A fitted model's guesses for possibly hypothetical materials (not simulated directly).

amorphous Se0.63Sb0.2Ga0.09Te0.08 by ML-r²SCAN+rVV10 (remark: a learned potential made the glass) => mass density 5.0 g/cc
amorphous Ta0.52Si0.4Al0.08O2.22 by ML-r²SCAN+rVV10 (remark: a learned potential made the glass) => mass density 5.1 g/cc
amorphous Hf0.38La0.31Zr0.2Nb0.11O1.9 by ML-r²SCAN+rVV10 (remark: a learned potential made the glass) => mass density 7.1 g/cc
amorphous Hf0.66Ti0.26Bi0.08O1.96 by ML-r²SCAN+rVV10 (remark: a learned potential made the glass) => mass density 8.1 g/cc
amorphous Sn82B10Al8 oxide by ML-r²SCAN+rVV10 (remark: a learned potential made the glass) => mass density 6.1 g/cc
amorphous Si0.35La0.23Zr0.22Nb0.2O1.98 by ML-r²SCAN+rVV10 (remark: a learned potential made the glass) => mass density 4.5 g/cc
W0.45Y0.26Al0.18Ta0.11 glass by ML-r2SCAN (remark: a learned potential made the glass) => mass density 10.7 g/cc
amorphous Si0.49Na0.23P0.17Ge0.11O1.74 by ML-r²SCAN+rVV10 (remark: a learned potential made the glass) => mass density 2.5 g/cc
amorphous Sb32Bi13Co20Te35 by ML-r²SCAN+rVV10 (remark: a learned potential made the glass) => mass density 6.7 g/cc
amorphous Sb0.51Te0.22As0.21P0.06 by ML-r²SCAN+rVV10 (remark: a learned potential made the glass) => mass density 5.8 g/cc
amorphous Si0.54B0.25Ti0.14P0.07O1.91 by ML-r²SCAN+rVV10 (remark: a learned potential made the glass) => mass density 2.3 g/cc
amorphous Fe60Co20B20 by ML-r2SCAN (remark: a learned potential made the glass) => mass density 7.6 g/cc